Surrogate-model predictions

{"compound": "monoclinic HfO2", "space_group": "P21/c", "system": "F on O's site next to interstitial Li", "method": "ML-DFT-HSE06", "binding energy (positive if they attract) (Fermi level at the conduction band's bottom) [eV]": 0.57}
{"compound": "anatase TiO2", "system": "C–H defect pair (C_O–H_i)", "method": "ML-predicted DFT-HSE06", "remark": "shallow levels aren't counted", "transition level above valence band (+3/+1) [eV]": 3.01}